Surrogate-model predictions for possibly hypothetical materials (not first-principles results):

Formula; Symmetry; Case; Functional; Vacuum work function [eV]
Al2IrSc; Cmcm, #63; (010) slab; ML-DFT-r2SCAN; 3.2
Cu6Si; R-3m, #166; (10-14) slab; ML-DFT-r2SCAN; 4.7
Sc2PdNi; Fm-3m; (111) surface; ML-DFT-r2SCAN; 3.2
PuPaK2Se4; P2/m, #10; (11-1) slab; ML-r2SCAN+rVV10; 2.6
CuY; I41/amd, #141; (101) slab; ML-DFT-PBEsol; 2.9
NbLu2B5; Cmcm, #63; (010) slab; ML-DFT-r2SCAN; 3.4
CrNi2Se4; P-1, #2; (11-1) slab; ML-DFT-r2SCAN; 5.4
ZnFe3; Pm-3n, #223; (100) slab; ML-DFT-r2SCAN; 4.2
Ni5FeV2; Pbam, #55; (110) slab; ML-DFT-r2SCAN; 4.4
Nb3Si; P42/n, #86; (100) slab; ML-DFT-r2SCAN; 3.9
Ba2Sr6In; Pm; (001) surface; ML-DFT-PBEsol; 2.5
OsCu2Hf3B3; P2/m, #10; (110) slab; ML-DFT-r2SCAN; 3.9